{"compound": "triclinic ZrSc4S8", "space_group": "P1, No. 1", "system": "at 300 K", "method": "ML-r²SCAN", "isotopically pure lattice thermal conductivity [W/(m K)]": 3.8}